# Neural-network predictions for known or invented materials (not simulated directly)

ML-r2SCAN meta-GGA run on Ti4CO5 (space group C2/m) finished: B0 = 148 GPa
ML-r2SCAN meta-GGA run on monoclinic Ba₂Sr₂Ag₃ (space group C2/m) finished: B0 = 20.3 GPa